Values estimated by a neural network for real and hypothetical materials (not first-principles results).

- Ba3O9Sc2Te [Immm]: ML-r²SCAN mean electron mass 0.80 m_e
- BiO2SSb [P2_1/m]: ML-r²SCAN mean electron mass 0.46 m_e
- Bi2Mg6NSb [P2_1/c]: ML-r2SCAN+rVV10 mean electron mass 0.189 m_e
- Ca4N4Zn [Ibca]: ML-r²SCAN mean electron mass 1.15 m_e
- Ce2NpO4STeU [P-1]: ML-r²SCAN mean electron mass 2.32 m_e
- CsCaRhCl6 [P312]: ML-r2SCAN+U+rVV10 mean electron mass 10.5 m_e
- Cu3NbO4 [C2/c]: ML-r²SCAN mean electron mass 1.35 m_e
- CrO48Pb16Zr15 [P1]: ML-r²SCAN mean electron mass 4.2 m_e